ML-r2SCAN+rVV10 shifted to the HSE06 gap predicts that Pr3In2Sb9Se2S19 (space group P1, triclinic) has a double refraction for 589 nm light of 0.49.

ML-r2SCAN meta-GGA gives Li4Zn3O5 (space group I-4m2) a Young modulus of 153 GPa.

ML-r2SCAN meta-GGA predicts that SrYNi4V2 (space group P-6m2, hexagonal) has a TD of 322 K.

ML-r2SCAN meta-GGA gives Cu2ScVO6 (space group Fm-3m) a magnetic moment of 0.001 μ_B/atom.

ML-r2SCAN meta-GGA gives MoPd2Zn6 (space group C2/m, monoclinic) a resistivity × MFP, worst axis of 25.6 ×10⁻¹⁶ Ω m².

ML-r2SCAN meta-GGA predicts that PdCu2Ag5 (space group C2/m, monoclinic) has a mean imaginary dielectric constant ε₂ due to interband transitions at wavelengths of 800 to 2500 nm of 13.2.

ML-r2SCAN+U shifted to the HSE06 gap gives CaVSF4 (space group Fdd2) a threshold energy for direct absorption of 1 per micrometer of 3.04 eV.

ML-r2SCAN+rVV10 and r2SCAN gives AgC4As3 (space group Ima2, orthorhombic) a highest longitudinal piezoelectric constant e of 0.24 C/m2.